All results below come from a machine-learned surrogate that estimates what the named method would give; none is a calculation or measurement. Some random noise has been added.

With exchange and correlation described by ML-HSE06, the binding energy Eb for neutral pair from neutral constituents (isolated defects minus complex) for the Zn interstitial paired with Ru replacing Ge (Zn_{i}–Ru_{Ge}) in zincblende SiGe (alloy with ordered site occupancy) is 1.7 eV.
For substitutional Nb on the Si site paired with Ag in an interstitial position in zinc-blende SiGe (atomically ordered alloy), the pairing energy for neutral defects (energy cost of separating the pair) at the ML-HSE06 level of theory is 2.2 eV.
Note on Ni on Ge's site next to interstitial Ti in diamond-cubic Ge (Fd-3m): binding energy (positive if they attract) (between neutral defects) with ML-HSE06 is 2.19 eV.
The binding energy (positive if they attract) (between neutral defects) for the Bi(Si)-B(Ge) complex in zinc blende GeSi (an ordered alloy), according to ML-HSE06, is about 1.5 eV.
Going by ML-HSE06, the association energy for neutral defects (positive = bound) for the O_i-La_Si complex in zinc-blende Si0.5Ge0.5 (ordered alloy) should be about 1.71 eV.
Checked the ML-HSE06 binding energy (positive if they attract) (between neutral defects) for a manganese–iron defect pair (Mn_i–Fe_Ge) in zincblende Si0.5Ge0.5 (long-range-ordered alloy) and got 1.9 eV.
For a substitutional iron dopant adjacent to a substitutional beryllium dopant (FeSi–BeSi) in diamond cubic elemental silicon, the association energy (neutral defects, > 0 is attractive) at the ML-HSE06 level of theory is about 0.50 eV.
In the case of the Cr–Ag complex (Cr_Si–Ag_i) in zinc-blende Si0.5Ge0.5 (No. 216, compositionally ordered alloy), the E_bind (neutral defects, positive if bound) from ML-HSE06 is 2.91 eV.
The table lists the ML-HSE06 overall binding energy for a vacancy with three As and one Bi on neighbouring lattice sites in α-germanium (remark: all defects neutral) as about 6.3 eV.
With the ML-HSE06 functional, the stepwise interstitial binding energy for Ag at an interstitial site held at a cluster of one Be substituted next to a vacancy in diamond cubic Si (Fd-3m) (remark: all defects neutral) works out to 4.7 eV.
The pairing energy for neutral defects (> 0 is attractive) obtained with ML-HSE06 for Sn on Ge's site next to interstitial Ni in diamond-cubic Ge (Fd-3m) is 0.2 eV.
Entry for a Li interstitial next to a substitutional As atom (Li$_\text{i}$–As$_\text{Si}$) in Si-I: ML-HSE06 binding energy for neutral defects (positive = bound) = -0.1 eV.
Note on the manganese-strontium pair (MnGe–SrGe) in Ge: complex binding energy for neutral pair from neutral constituents (> 0 is attractive) with ML-HSE06 is 1.44 eV.
